crystal  space group  case  method  E_form [eV]
Sr3V5O12  Ia-3d  neutral missing oxygen atom, O-rich conditions  ML-r²SCAN  5.37
Y5Hf3N8  R-3m  neutral missing nitrogen atom, N-rich conditions  ML-r²SCAN  4.36
Ta3Co4Pd2  Immm  neutral Co vacancy, Co-rich  ML-r²SCAN  1.65
BaNiN  Pnma  neutral missing nitrogen atom, N-rich conditions  ML-r²SCAN  2.40